## Ca2CuZn (P4/mmm, #123)
ML-r2SCAN meta-GGA results
ΔEf: -0.1 eV atom⁻¹

## Sr3As4 (Fdd2, #43), Ge dopant on an As site
ML-r2SCAN+rVV10 with HSE06 band edges results
remark: further charges may be stable
(0/−) acceptor level above the valence band: 0.6 eV

## melt-quenched amorphous Nb–Bi (76 at.% Nb and 24 at.% Bi)
ML-r2SCAN meta-GGA results
remark: a learned potential made the glass
energy of formation ΔEf: 0.2 eV atom⁻¹

## RhGeP (Pmn2_1, #31), (120) slab
ML-DFT (PBEsol) results
surface energy γ: 1.5 J/m²

## LaSiTe3 (R-3, #148)
ML-DD-RSH-CAM with spin-orbit coupling results
estimated band gap: 1.8 eV

## strontium pyrotantalate (010)/cadmium fluoride (111)
ML-r2SCAN+rVV10 results
remark: this method failed a lab check
work of separation: 0.7 J/m²

## Ag2HgGeO4 (P4mm), neutral Ag vacancy, Ag-rich
ML-r2SCAN+rVV10 results
energy of formation: 0.7 eV

## AlSrO3 (R3c, #161), (01-12) slab
ML-r2SCAN meta-GGA results
surface energy γ: 0.9 J/m²